Surrogate-model predictions

According to ML-HSE06 hybrid DFT, a V_Hf-Lu_Hf pair in HfO₂ [Pca2₁] (remark: shallow levels aren't counted) has a charge-state transition level (3-/2-) referenced to the VBM of 2.02 eV.
According to ML-estimated HSE06 hybrid DFT, Au on Si's site next to interstitial Cu in 3C-SiC [F-43m] has a pair binding energy ((Au_Si-Cuᵢ)[-] from Au_Si[2-] + Cuᵢ[+], positive if bound) of 1.84 eV.